Machine-learning estimates, not calculations

ML-DFT-HSE06 predicts that a silicon vacancy adjacent to arsenic at the carbon position in 4H-carborundum has a pair binding energy (energy released on pairing) for As_C (q = +1) + V_Si (q = -3) → (As_C–V_Si) (q = -2) of 3.88 eV. ML-DFT-HSE06 gives tin at the aluminum position adjacent to silicon at the oxygen position in alpha-aluminium oxide (remark: shallow levels aren't counted) a (−1/0) level's depth below the conduction band minimum of 3.72 eV. surrogate DFT-HSE06 gives W on Hf's site next to W on Hf's site in HfO2 [Pca21] a pair binding energy (energy released on pairing) for W_Hf (q = -3) + W_Hf (q = -1) → (W_Hf–W_Hf) (q = -4) of 0.34 eV.